Estimates for ideal, clean interfaces

surrogate r2SCAN+rVV10 run on NbPd3(112) deposited on FeCo(110) finished: work per unit area to separate the interface into two free surfaces = 4.36 J/m2
surrogate r2SCAN+rVV10 run on Fddd RuAl2(001) on R-3m BaSiF6(11-20) finished: work per unit area to separate the interface into two free surfaces = 0.46 J/m2
surrogate r2SCAN+rVV10 run on Y5Si3(0001) deposited on PdCoO2(0001) finished: work per unit area to separate the interface into two free surfaces = 4.96 J/m2
surrogate r2SCAN+rVV10 run on ThOSe(001) deposited on Cu2HgSiTe4(001) finished: work per unit area to separate the interface into two free surfaces = 0.32 J/m2
surrogate r2SCAN+rVV10 run on Gd3NbO7(010) deposited on NaF(100) finished: work per unit area to separate the interface into two free surfaces = 0.61 J/m2
surrogate r2SCAN+rVV10 run on Pnma SrCaSi(001) on Pnma BiF3(101) finished: work per unit area to separate the interface into two free surfaces = 2.46 J/m2
surrogate r2SCAN+rVV10 run on PbSe(111) deposited on RbLuO2(10-14) finished: work per unit area to separate the interface into two free surfaces = 0.65 J/m2
surrogate r2SCAN+rVV10 run on P21/m ZrTe3(001) on C2/m CoGe(110) finished: work per unit area to separate the interface into two free surfaces = 1.13 J/m2
surrogate r2SCAN+rVV10 run on BaSb2O6(10-12) deposited on AlGaN2(100) [wurtzite (11-20)] finished: work per unit area to separate the interface into two free surfaces = 2.08 J/m2
surrogate r2SCAN+rVV10 run on TaRu(110) deposited on Al4C3(0001) (remark: this method failed a lab check: work of separation) finished: work per unit area to separate the interface into two free surfaces = 2.46 J/m2
surrogate r2SCAN+rVV10 run on ZrMo2(111) deposited on PbF2(111) (remark: this method failed a lab check: work of separation) finished: work per unit area to separate the interface into two free surfaces = 2.1 J/m2
surrogate r2SCAN+rVV10 run on MoSi2(110) deposited on Mg(0001) finished: work per unit area to separate the interface into two free surfaces = 2.15 J/m2